Machine-learning estimates, not calculations

We ran ML-r2SCAN+rVV10 on YSe(100) (Fm-3m) with a Ti3AlN(110) (Pm-3m) overlayer and found that its work of separation per unit area is 2.4 J m-2. We ran ML-r2SCAN+rVV10 on Pm-3m KMgH3(100) on I-4 ZnAl2Se4(001) and found that its work of separation per unit area is 1.1 J m-2. We ran ML-r2SCAN+rVV10 on ScAl3N4(010) (Cm) [wurtzite (11-20)] with a Ti3Al(0001) (P63/mmc) overlayer (remark: this method failed a lab check: work of separation) and found that its work of separation per unit area is 2.6 J m-2. We ran ML-r2SCAN+rVV10 on a Hf(0001)/TiO2-terminated BaTiO3(001) stack (remark: this method failed a lab check: a work of adhesion's change between two substrates) and found that its interface separation energy is 3.3 J m-2.